formula & theory & remark & formation energy per atom (ΔE$_f$) [eV/atom] \\
\hline
amorphous Si$_{0.65}$Al$_{0.21}$Ta$_{0.14}$O$_x$ & ML-r2SCAN & a learned potential made the glass & -2.94 \\
amorphous Te$_{0.46}$Ge$_{0.39}$Sb$_{0.09}$Se$_{0.06}$ & ML-r2SCAN+D3 & a learned potential made the glass & 0.03 \\
amorphous Al54Mg30Sr10As6 oxide & ML-r2SCAN & a learned potential made the glass & -3.01 \\
amorphous S$_{0.55}$Ge$_{0.27}$Sb$_{0.18}$ & ML-r2SCAN+D3 & a learned potential made the glass & -0.19 \\
amorphous S$_{0.61}$Ge$_{0.25}$Si$_{0.07}$Ga$_{0.07}$ & ML-r2SCAN+D3 & a learned potential made the glass & -0.40 \\
amorphous silicon magnesium titanium oxynitride (Si$_{0.52}$Mg$_{0.44}$Ti$_{0.04}$O$_{0.829}$N$_{0.487}$) & ML-r2SCAN & a learned potential made the glass & -2.21 \\
amorphous As21Sb8S62Se9 & ML-r2SCAN+D3 & a learned potential made the glass & -0.03 \\
amorphous Si$_{0.26}$S$_{0.24}$Se$_{0.21}$Ge$_{0.17}$Ga$_{0.12}$ & ML-r2SCAN+D3 & a learned potential made the glass & -0.28 \\
amorphous Si52Al44Ti4 oxide & ML-r2SCAN & a learned potential made the glass & -2.99 \\
amorphous Sb$_{0.46}$S$_{0.36}$Se$_{0.11}$Ge$_{0.07}$ & ML-r2SCAN+D3 & a learned potential made the glass & -0.12 \\
amorphous Si$_{0.68}$La$_{0.2}$Al$_{0.12}$O$_x$ & ML-r2SCAN & a learned potential made the glass & -3.11 \\
amorphous Al$_{0.3}$Sr$_{0.28}$Y$_{0.23}$Si$_{0.19}$O$_x$ & ML-r2SCAN & a learned potential made the glass & -3.32 \\
amorphous silicon tantalum scandium aluminum oxynitride (Si$_{0.36}$Ta$_{0.31}$Sc$_{0.2}$Al$_{0.13}$O$_{1.522}$N$_{0.312}$) & ML-r2SCAN & a learned potential made the glass & -2.74 \\
amorphous Si$_{0.39}$Ta$_{0.31}$Al$_{0.3}$O$_x$ & ML-r2SCAN & a learned potential made the glass & -2.97 \\
amorphous Ge47As53 & ML-r2SCAN+D3 & a learned potential made the glass & -0.07 \\
amorphous Al$_{0.45}$Si$_{0.3}$Mg$_{0.25}$O$_x$ & ML-r2SCAN & a learned potential made the glass & -3.01 \\
amorphous S$_{0.66}$Ge$_{0.29}$Si$_{0.05}$ & ML-r2SCAN+D3 & a learned potential made the glass & -0.32 \\
amorphous Si$_{0.47}$Y$_{0.44}$La$_{0.09}$O$_x$ & ML-r2SCAN & a learned potential made the glass & -3.41 \\
amorphous Si66Mg26Y8 oxynitride with 36% N & ML-r2SCAN & a learned potential made the glass & -2.27 \\
amorphous Y$_{0.76}$Si$_{0.13}$Al$_{0.11}$O$_x$ & ML-r2SCAN & a learned potential made the glass & -3.47 \\
amorphous Si$_{0.52}$Sc$_{0.38}$Ta$_{0.1}$O$_x$ & ML-r2SCAN & a learned potential made the glass & -3.17 \\
amorphous Ge$_{0.36}$Se$_{0.33}$Sb$_{0.16}$Te$_{0.15}$ & ML-r2SCAN+D3 & a learned potential made the glass & -0.04 \\
amorphous Si$_{0.53}$Y$_{0.47}$O$_x$ & ML-r2SCAN & a learned potential made the glass & -3.34 \\
amorphous Si85Al10Ta5 oxide & ML-r2SCAN & a learned potential made the glass & -2.93 \\
amorphous Ge79Mg21 oxynitride with 7% N & ML-r2SCAN & a learned potential made the glass & -2.13 \\
amorphous As$_{0.29}$S$_{0.26}$Si$_{0.25}$Se$_{0.2}$ & ML-r2SCAN+D3 & a learned potential made the glass & -0.28 \\
amorphous Mg$_{0.38}$Si$_{0.33}$Al$_{0.29}$O$_x$ & ML-r2SCAN & a learned potential made the glass & -2.98 \\
amorphous Si51Y49 oxynitride with 32% N & ML-r2SCAN & a learned potential made the glass & -2.73 \\
amorphous Se$_{0.62}$Sb$_{0.19}$S$_{0.11}$Ge$_{0.08}$ & ML-r2SCAN+D3 & a learned potential made the glass & -0.10 \\
amorphous As95Sr5 oxynitride with 13% N & ML-r2SCAN & a learned potential made the glass & -1.66 \\
amorphous silicon tantalum yttrium oxynitride (Si$_{0.61}$Ta$_{0.29}$Y$_{0.1}$O$_{1.576}$N$_{0.346}$) & ML-r2SCAN & a learned potential made the glass & -2.61 \\
melt-quenched amorphous silicon titanium oxynitride (Ti/(Si+Ti) = 0.15, N/(N+O) = 0.4) & ML-r2SCAN & a learned potential made the glass & -2.10 \\